formula & space group & case & functional & remark & result \\
\hline
a-GeSbTe (atomic ratio Ge:Sb:Te = 42:13:45) & - & - & ML-r2SCAN with HSE06's shift & a learned potential made the glass; this method failed a lab check & estimated Tauc gap 0.4 eV \\
Ag$_{2}$MoRhSe$_{6}$ & No. 147 & - & ML-r2SCAN+rVV10 & - & heat of formation -0.3 eV per atom \\
CaF$_{6}$Ni & No. 148 & - & ML-r2SCAN+U & - & rigidity modulus 16 GPa \\
C40 NbGe$_{2}$(0001) contact to cubic CaSe(100) & - & - & ML-r2SCAN+rVV10 with HSE06 band edges & this method failed a lab check & n-SBH 1.0 eV \\
a-GaSbTe (atomic ratio Ga:Sb:Te = 23:23:54) & - & - & ML-r²SCAN & a learned potential made the glass & zero-frequency dielectric constant 26 \\
orthorhombic perovskite O$_{3}$PbZr & No. 55 & Al substituting for Zr (Al$_\text{Zr}$) & an ML model of the study of a defect (r2SCAN, against HSE06's band edges) & further charges may be stable & mid-gap defect formation energy in the most favourable chemical-potential limit 0.3 eV \\
a-Mg$_{15}$In$_{15}$Ga$_{8.8}$Zn$_{5.3}$O$_{55.9}$ & - & - & ML-r2SCAN+rVV10 & a learned potential made the glass & formation energy E$_{f}$ -2.1 eV per atom \\
BaTiO3/Sr0.5Pb0.5Zr0.25Sn0.75O3 on K0.5Na0.5NbO3(001) & - & - & an ML model of a dielectric-dependent hybrid+SOC & this method failed a lab check & valence band offset (BaTiO$_{3}$ relative to Sr$_{0.5}$Pb$_{0.5}$Zr$_{0.25}$Sn$_{0.75}$O$_{3}$) -0.3 eV \\
Sc8MoC9 & Amm2 & - & ML-r²SCAN & - & K$_{0}$ 155 GPa \\
orthorhombic NiGe(001) contact to rhombohedral YOF(0001) & - & - & ML-r2SCAN+rVV10 with HSE06 band edges & this method failed a lab check & n-SBH 2.9 eV \\
Cd(0001) on CaMoO$_{4}$(112) (scheelite structure) & - & - & ML-r2SCAN+rVV10 & this method failed a lab check & work of separation 0.4 J/m² \\
C49 Ge$_{2}$Ti & - & (151)-oriented surface & ML-r²SCAN & - & work function 4.4 eV \\
NZP-type BaO$_{24}$P$_{6}$Zr$_{4}$ & - & (0001)-oriented surface, from the bulk band edges & ML-HSE06 & - & ionization potential 9.0 eV \\
a-PtS (atomic ratio Pt:S = 16:84) & - & - & ML-HSE06 & a learned potential made the glass & estimated electronic gap not counting tail states 2.6 eV \\
Sr3TeSe2 & P-3m1 & - & ML-r2SCAN+rVV10 & without LO-TO splitting & maximum zone-center phonon frequency (no LO-TO splitting) 180 1/cm \\
CsGaS$_{7}$Zn$_{5}$ & No. 31 & (010)-oriented surface & ML-r2SCAN+rVV10 & - & ionization potential 4.8 eV \\
BeSe$_{4}$Zn$_{3}$ & No. 121 & Ag substituting for Zn (Ag$_\text{Zn}$), in the growth that favours it most & ML-r2SCAN with HSE06 band edges & further charges may be stable & midgap formation energy 0.0 eV \\
Ge$_{7}$O$_{16}$Zr & No. 1 & (100)-oriented surface & ML-r2SCAN+rVV10 & - & surface energy σ 1.0 J/m² \\
CuGa$_{2}$Rh$_{4}$Zn$_{2}$Zr & No. 164 & - & ML-r²SCAN & - & heat of formation -0.6 eV per atom \\
V3(P2O7)2 & P21/c & - & ML-HSE06 & - & estimated band gap E$_{g}$ 0.4 eV \\
Al$_{8}$Cu$_{4}$Mn$_{3}$NiO$_{20}$ & No. 25 & - & ML-r²SCAN & - & K$_{0}$ 189 GPa \\
Cu$_{4}$Ge$_{4}$Pr$_{3}$ & No. 71 & (011)-oriented surface & ML-GGA-PBEsol & - & work function 3.5 eV \\
zinc-blende ZnTe(110) grown on β-Ba$_{2}$TiO$_{4}$(10$\bar{1}$) & - & - & ML-r2SCAN+rVV10 with HSE06 band edges & - & valence band offset (ZnTe relative to Ba$_{2}$TiO$_{4}$) 2.6 eV \\
InPt$_{2}$ & No. 63 & Pt and In on each other's sites, charge: 0 & ML-r²SCAN & - & energy cost of swapping two nearby atoms 1.5 eV \\